# Output of a DFT surrogate for possibly hypothetical materials (not calculations)

crystal; symmetry; system; theory; remark; result
BaAl2Sb2Pd2Pt8; I4/mmm; -; ML-PBEsol+SOC; -; bulk resistivity at room temperature 24.7 μΩ-cm
HfNiSn; F-43m; Li on Sn's site; ML-HSE06; further charges may be stable; charge-state transition level (1-/0) referenced to the VBM 0.02 eV
hexagonal Ga₃S₄; P6₃/mmc; -; ML-r²SCAN; -; enthalpy of formation -0.72 eV per atom
Pnma Ca2Si(011) on F-43m CdTe(110); -; -; ML-r2SCAN+rVV10 with HSE06 band edges; -; valence band step from the substrate to the film 1.08 eV
Ba2HgIrO6; Fm-3m; -; ML-HSE06; -; ε_inf 6.50
orthorhombic Eu₂WO₆; Pmn2₁; zirconium substituting for europium; ML-r2SCAN with HSE06 band edges; further charges may be stable; charge-state transition level (0/1+) referenced to the VBM 2.70 eV
glassy Sc₂₆.₄Ca₉.₆La₅.₉O₅₈.₁; -; -; ML-r2SCAN+rVV10; a learned potential made the glass; energy of formation from the elements -3.63 eV per atom
Ba2CdS3; Pnma; (100) surface, from the bulk band edges; ML-r2SCAN+rVV10; -; ionization energy 5.04 eV
rhombohedral NaZnInSeS₂; R3m; (112̄0) surface plane, from the bulk band edges; ML-r2SCAN+rVV10; -; ionization energy 5.53 eV
monoclinic NaTa₂Ag₃O₇; C2; at 300 K; ML-r²SCAN; -; isotopically pure κ_ph 1.61 W m⁻¹ K⁻¹
monoclinic Ba₂PaSb₃; C2/m; -; ML-HSE06; -; predicted band gap E_g 0.98 eV
VNiTe₃ bilayer; -; -; ML-r2SCAN+rVV10; this method failed a lab check; work of separation W_sep 0.366 J m⁻²
rhombohedral KNbO₃; R3c; -; ML-r2SCAN+rVV10, quasi-harmonic to first order; -; mean linear thermal expansion coefficient at 300 K from r2SCAN 12.3 ×10⁻⁶ K⁻¹
Hf8MnSi2Pt2Au3; Amm2; -; ML-r²SCAN; -; Drude plasma energy ħΩ_p 2.48 eV
Se in Co at 500 K; -; -; ML-r²SCAN; -; Gibbs energy of GB segregation -0.80 eV
monoclinic Lu₂TiWO₈; C2; -; ML-r²SCAN; -; B_0 158 GPa
glassy Al₂₁.₁Ta₁₃.₅O₆₅.₄; -; -; ML-r2SCAN+rVV10; a learned potential made the glass; energy of formation from the elements -3.12 eV per atom
monoclinic Tl₂GeO₅; C2/c; -; ML-r2SCAN+U; -; shear modulus G 34.8 GPa
orthorhombic K₂AgGaAs₂; Ibam; tin substituting for arsenic, in the growth that favours it most; ML-r2SCAN+rVV10 with HSE06 band edges; further charges may be stable; midgap formation energy 0.95 eV
P31c Si3N4(10-10) on I-42d MgGeAs2(001); -; -; ML-r2SCAN+rVV10 with HSE06 band edges; -; valence band step from the substrate to the film -1.75 eV
amorphous As36Si11Se37S16; -; -; ML-r2SCAN+D3; a learned potential made the glass; predicted gap without tail states 1.90 eV
Ca-terminated CaZrO₃(010) covered by Nb(110); -; -; ML-r2SCAN+rVV10; this method failed a lab check; W_sep 1.47 J m⁻²
amorphous SiO2/HfO2 with an oxide layer of 75% Ba and 25% Al; -; -; ML-r²SCAN; "a learned potential made the glass; this method failed a lab check; the HfO2 is largely crystalline"; threshold-voltage change (ΔV_TH) -1.076 V
RbSr2AsI2; P63/mmc; -; ML-r2SCAN+rVV10, quasi-harmonic to first order; -; mean linear thermal expansion coefficient at 300 K from r2SCAN 20.9 ×10⁻⁶ K⁻¹